Crystal  Space group  Method  Result
Cs2Hg4Ge2Se9  P213  ML-r²SCAN+rVV10  effective mass (holes) 3.7 m_e
Li4Zr3S8  Ccce  ML-r2SCAN  CBM effective mass 0.82 m_e